# Approximate values from a learned model for real and hypothetical materials (not first-principles results)

When PdCu2 in Immm is calculated with ML-r²SCAN, the inverse volume compressibility is 173 GPa. When BaLa2CoO5 in I4/mcm is calculated with ML-r²SCAN, the widest gap in the phonon density of states is 111 cm-1. When Fe2CoCu in I4/mmm is calculated with ML-r²SCAN, the cohesive energy is 4.43 eV atom⁻¹. When Ni2FeAu2Zn2 in C2/m is calculated with ML-r²SCAN, the color coordinate L* is 82.4.